All values below are estimates from a machine-learned model of what the named method would give, not calculations or measurements. Some random noise has been added.

We report the ML-estimated HSE06 binding energy for the nearest-neighbour pair of one Fe atom in an interstitial position and Cd occupying one Sc site in bixbyite Sc2O3 (remark: all defects neutral) as 4.83 eV.
When MnP-type PtSi(011) covered first with 8.6 atoms of H per square nanometre and then with Tl(0001) (remark: not checked against measurements) is treated with ML-estimated r2SCAN, the relaxed work of separation (cost per unit area of detaching the film, with the impurity on the more favourable face) is 0.2 J/m².
For the incremental interstitial binding energy for Si containing C at an interstitial site attached to a vacant site bordered by four In in substitutional positions (remark: all defects neutral), the ML-estimated HSE06 value is about 2.09 eV.
The short answer is that the ML-estimated r2SCAN+rVV10 relaxed work of separation for a film of AgMg(110) on ilmenite-type ZnTiO3(0001) with 0.50 ML of N at the interface (remark: this method failed a lab check: a work of adhesion's change between two substrates) is 1.1 J/m2.
ML-estimated r2SCAN work of adhesion (energy per area to part the interface into relaxed surfaces, leaving the impurity where the energy is lower) for W(110) deposited over C at an areal density of 6.3 nm^-2 on Ti-ended Ti5Si3(0001) (Mn5Si3 structure) (remark: not checked against measurements): 3.9 J/m2.
For a film of Sb(0001) on C40-type TaSi2(10-11) with Mn at 4.1 atoms per nm² at the interface (remark: not checked against measurements), ML-estimated r2SCAN gives the work of separation (relaxed, with the impurity staying on whichever surface gives the lower energy) as 1.34 J/m2.
In the ML-estimated r2SCAN description of an interface between V2B3 and Si(001) containing the H_i defect (remark: an idealized interface), the best-site segregation energy is about -1.33 eV.
Note on an overlayer of Ti(0001) on rutile-type SnO2(110) with Ti at an areal density of 2.3 nm^-2 at the buried interface (remark: not checked against measurements): work of separation (relaxed, with the impurity staying on whichever surface gives the lower energy) with ML-estimated r2SCAN is about 6.4 J/m2.
ML-estimated HSE06 predicts the neutral complex binding energy for the first-neighbour pair formed by a single Si atom replacing O and H substituting for O in fluorite CeO2 to be -0.4 eV.
The ML-estimated r2SCAN+rVV10 relaxed work of separation (impurity left on the energetically preferred surface) for the Fe(110)/Co2Si-type Ni2Si(210) interface with 1.1e15 atoms/cm² of S (remark: this method has passed no lab check, and failed one on pairs that react) is 1.1 J/m².
Based on ML-estimated HSE06, the pairwise binding energy for one Pt atom in place of a host Mo atom next to a single Br atom replacing Se in monolayer MoSe2 (remark: all defects neutral) is estimated at 2.2 eV.
The ML-estimated r2SCAN data give the interfacial segregation energy for Ni2In3 (relaxed from COD 1538148) on Si(001) with one Zn atom in an interstitial position at the interface (remark: an idealized interface) as -2.17 eV.
System: Li at a site normally held by B next to the Bi-on-N substitution in BN (P63/mmc); functional: ML-estimated HSE06; pair binding energy (neutral charge states, negative if unbound): about 5.5 eV.
In the ML-estimated HSE06 description of In0.5Ga0.5As, with In and Ga in alternate (001) planes (the real alloy is mostly random) with Li occupying one Ga site sitting right next to an interstitial B atom, the neutral binding energy (referenced to the two isolated neutral defects, positive if pairing is favoured) is about 2.5 eV.
